These calculated values have been blurred a little, so none is exact

ZrSiO4 in I41/amd, O-site N with an adjacent O vacancy [-1], zircon-type
functional: approximate r2SCAN
remark: At the highest saddle the closed shell isn't the lowest electronic state
migration energy (in all three dimensions): 4.11 eV

Ti in P63/mmc, Ga_Ti bound to a nearest-neighbour Ti vacancy, hcp
functional: approximate r2SCAN
migration barrier (within the (0 0 1) plane): 0.75 eV